Surrogate-model predictions

- Zr(0001) (P6$_{3}$/mmc) covered by Ag(111) (Fm$\bar{3}$m): ML-predicted r²SCAN+rVV10 interface separation energy 2.88 J/m²
- Co(0001) on Ti$_{2}$N(101): ML-predicted r²SCAN+rVV10 (remark: this method has passed no lab check, and failed one on pairs that react) work of interfacial separation per unit area 3.31 J/m²
- RuGa$_{2}$(010) (Fddd) covered by LaRh(010) (Cmcm): ML-predicted r²SCAN+rVV10 (remark: this method failed a lab check: work of separation) interface separation energy 2.6 J/m²
- Pm-3n Mo3Ga(100) on Pbcn W2C(111): ML-predicted r²SCAN+rVV10 interface separation energy 5.14 J/m²
- LaSe(100) (Fm$\bar{3}$m) covered by YGe(010) (Cmcm): ML-predicted r²SCAN+rVV10 interface separation energy 1.15 J/m²
- I4/mmm Ba4As2O(001) on Pm-3m KMgF3(110): ML-predicted r²SCAN+rVV10 interface separation energy 0.35 J/m²
- Nb$_{2}$GaC(10$\bar{1}$0) (P6$_{3}$/mmc) covered by NbP(001) (I4$_{1}$md): ML-predicted r²SCAN+rVV10 interface separation energy 2.94 J/m²
- Ce(111) on MgB-terminated MgB$_{2}$(10$\bar{1}$4): ML-predicted r²SCAN+rVV10 (remark: this method has passed no lab check, and failed one on pairs that react) work of interfacial separation per unit area 2.92 J/m²
- Fm-3m GdSb(100) on Pm-3m LaMg(100): ML-predicted r²SCAN+rVV10 interface separation energy 1.88 J/m²
- Zr$_{2}$InN(0001) (P6$_{3}$/mmc) covered by NbTe$_{4}$(110) (P4/mcc): ML-predicted r²SCAN+rVV10 interface separation energy 2.6 J/m²
- P4/nmm Ta2Se(001) on P63/mmc SrAgP(10-10): ML-predicted r²SCAN+rVV10 (remark: this method failed a lab check: work of separation) interface separation energy 0.46 J/m²
- Sr(001) on Ta-terminated tungsten carbide-structured TaN(10$\bar{1}$2): ML-predicted r²SCAN+rVV10 (remark: this method has passed no lab check, and failed one on pairs that react) work of interfacial separation per unit area 1.7 J/m²
- InGaAs$_{2}$(100) (P$\bar{4}$m2) [zincblende (110)] covered by Ag(111) (Fm$\bar{3}$m): ML-predicted r²SCAN+rVV10 (remark: this method failed a lab check: work of separation) interface separation energy 1.18 J/m²
- I4/mmm WSi2(001) on Pm-3m LuPd(111): ML-predicted r²SCAN+rVV10 interface separation energy 3.06 J/m²
- MgBr$_{2}$(0001) (P$\bar{3}$m1) covered by Ac(111) (Fm$\bar{3}$m): ML-predicted r²SCAN+rVV10 (remark: this method failed a lab check: work of separation) interface separation energy 0.42 J/m²
- BaF$_{2}$(111) (Fm$\bar{3}$m) covered by CdP$_{2}$(100) (Pna2$_{1}$): ML-predicted r²SCAN+rVV10 interface separation energy 0.41 J/m²
- HfO$_{2}$(001) (P4$_{2}$/nmc) covered by Zr$_{3}$GeO$_{8}$(001) (I$\bar{4}$2m): ML-predicted r²SCAN+rVV10 interface separation energy 3.43 J/m²
- Ru$_{2}$B$_{3}$(10$\bar{1}$0) (P6$_{3}$/mmc) covered by FeRh(110) (Pm$\bar{3}$m): ML-predicted r²SCAN+rVV10 interface separation energy 4.59 J/m²
- La(111) (Fm$\bar{3}$m) covered by NiGe(011) (Pnma): ML-predicted r²SCAN+rVV10 interface separation energy 3 J/m²
- PbSb$_{2}$O$_{6}$(11$\bar{2}$0) (P$\bar{3}$1m) covered by Ti$_{2}$InN(0001) (P6$_{3}$/mmc): ML-predicted r²SCAN+rVV10 (remark: this method failed a lab check: work of separation) interface separation energy 5.02 J/m²
- Pm-3m ZrRh3(100) on R-3m RbLuSe2(10-11): ML-predicted r²SCAN+rVV10 (remark: this method failed a lab check: work of separation) interface separation energy 1.52 J/m²
- AgYTe$_{2}$(001) (P$\bar{4}$2$_{1}$m) covered by In(001) (I4/mmm): ML-predicted r²SCAN+rVV10 (remark: this method failed a lab check: work of separation) interface separation energy 0.51 J/m²
- Pm-3m ZrIr3(110) on Pnma CaZrO3(100): ML-predicted r²SCAN+rVV10 (remark: this method failed a lab check: work of separation) interface separation energy 2.43 J/m²
- Nb$_{3}$Pt(111) (Pm$\bar{3}$n) covered by NiSi$_{2}$(111) (Fm$\bar{3}$m): ML-predicted r²SCAN+rVV10 interface separation energy 4.26 J/m²